Within ML-r²SCAN+rVV10, the ZnV2O6(10-1)/CdSnP2(100) interface (remark: this method failed a lab check) is found to have a work of interfacial separation of 0.5 J m-2.
InMo3O16P3 (P-1, no. 2) was studied in ML-r²SCAN+U, where its average electron effective mass equals 6 m₀.
nickel diantimonide (I4/mcm, no. 140) was studied in ML-r²SCAN, where its formation enthalpy equals 0.0 eV atom⁻¹.
the GaP0.625As0.375/In0.3125Al0.375Ga0.3125As0.8125P0.1875 heterojunction (substrate: ZnSe(110)) was studied in ML-HSE06 with spin–orbit coupling (remark: this method failed a lab check), where its hole barrier from GaAs0.375P0.625 into In0.3125Al0.375Ga0.3125As0.8125P0.1875 equals -0.1 eV.
TcTe2At2 (C2/m, no. 12) was studied in ML-r²SCAN+rVV10, where its predicted E_gap equals 0.6 eV.
the Hf3ScSi4(012) surface (Pm, no. 6) was studied in ML-r²SCAN, where its surface energy equals 1.6 J m-2.
Iron dissolved at low concentration in fcc silver was studied in ML-r²SCAN, where its enthalpy of dissolution of the solute from its elemental form equals 1.2 eV.
NiHfSi (Pnma, no. 62) was studied in ML-r²SCAN, where its predicted E_gap equals 0.0 eV.
Os3Mg5O8 (R-3m, no. 166) was studied in ML-r²SCAN+U, where its formation enthalpy equals -2.0 eV atom⁻¹.
A neutral Br vacancy defect (VBr) in Ba2BrTa (Cmcm, no. 63) (μ_Br at the Br-rich limit) was studied in ML-r²SCAN, where its E_form equals 3.8 eV.
the NiWO4(120)/HgCdTe2(100) [zincblende (110)] interface, lattice match 2 was studied in ML-r²SCAN+rVV10 (remark: this method failed a lab check), where its work of interfacial separation equals 0.4 J m-2.
Within ML-r²SCAN, Fe5In2Si (I4/mmm) is found to have a modulus of elasticity in shear of 56 GPa.